Estimated by a model fitted to DFT

cubic InP [F-43m], B on In's site next to interstitial F by ML-predicted HSE06 (remark: shallow levels aren't counted) → 0/-1 level, VBM-referenced 0.55 eV
germanium, interstitially diffusing Ru carrying total charge 0 by ML-predicted HSE06 → migration energy 0.82 eV